These calculated values have been blurred a little, so none is exact.

With exchange and correlation described by approximate r2SCAN+rVV10 with HSE06 band edges, the hole barrier from InSbS3 into TbNiSb for Pnma InSbS3(001) on F-43m TbNiSb(110) (remark: 4f levels left out) is -2.3 eV.
Here the hole barrier from PrSF into BaCu2O2 for BaCu2O2(001) with a PrSF(001) overlayer (remark: 4f levels left out) is given by approximate r2SCAN+rVV10 with HSE06 band edges as about -0.53 eV.
Going by approximate r2SCAN+rVV10 with HSE06 band edges, the hole barrier from CuBSe2 into GeSe for GeSe(100) with a CuBSe2(101) overlayer should be 0.6 eV.
Q: What is the approximate r2SCAN+rVV10 with HSE06 band edges hole barrier from InSe into BaB2O4 for BaB2O4(11-20) with an InSe(0001) [P-6m2] overlayer? A: 1.6 eV.
For Pr2O2Te(103) with a Mg3Sb2(10-11) overlayer (remark: 4f levels left out), approximate r2SCAN+rVV10 with HSE06 band edges gives the hole barrier from Mg3Sb2 into Pr2O2Te as 1.71 eV.
Q: What is the approximate r2SCAN+rVV10 with HSE06 band edges hole barrier from CdAs2O6 into Tl2PtCl6 for Tl2PtCl6(100) with a CdAs2O6(10-10) overlayer? A: -4.08 eV.
The approximate r2SCAN+rVV10 with HSE06 band edges result for the hole barrier from ZrO2 into Cu2ZnGeS4 of Cu2ZnGeS4(001) with a tetragonal ZrO2(001) overlayer is -3.85 eV.
The approximate r2SCAN+rVV10 with HSE06 band edges hole barrier from Li2S into BaSrTi2O6 for BaSrTi2O6(100) [perovskite (110)] with a Li2S(110) overlayer is about 1.5 eV.
For a system consisting of C2/m Ga2O3(100) on I-42d ZnSiAs2(101), the approximate r2SCAN+rVV10 with HSE06 band edges hole barrier from Ga2O3 into ZnSiAs2 is about -2.63 eV.
Our approximate r2SCAN+rVV10 with HSE06 band edges estimate of the hole barrier from Ba3W2O9 into Te for R-3c Ba3W2O9(11-20) on P3121 Te(10-10) is about -1.36 eV.
Going by approximate r2SCAN+rVV10 with HSE06 band edges, the hole barrier from ZrO2 into RbIO3 for RbIO3(11-20) with a cubic ZrO2(110) overlayer should be -0.08 eV.
With approximate r2SCAN+rVV10 with HSE06 band edges, the hole barrier from SrZrO3 into MgRh2O4 for Pnma SrZrO3(010) on Fd-3m MgRh2O4(100) is -0.75 eV.
The hole barrier from CrCl3 into CaMg2Sb2 that approximate r2SCAN+rVV10 with HSE06 band edges assigns to R-3 CrCl3(0001) on P-3m1 CaMg2Sb2(0001) is -3.1 eV.
For R-3m CuCrO2(1-102) on F-43m CdSe(100), the hole barrier from CuCrO2 into CdSe at the approximate r2SCAN+rVV10 with HSE06 band edges level of theory is 0.1 eV.
Evaluating the hole barrier from MoS2 into MoSe2 for MoSe2(0001) with a hexagonal MoS2(0001) overlayer with approximate r2SCAN+rVV10 with HSE06 band edges gives about -0.26 eV.
